Estimated by a model fitted to DFT

Q: What does ML-r2SCAN+rVV10 give for a C15 PrMg2(110)/cubic cadmium sulfide (110) stack (remark: this method failed a lab check: work of separation)?
A: The work of separation is 2 J/m2.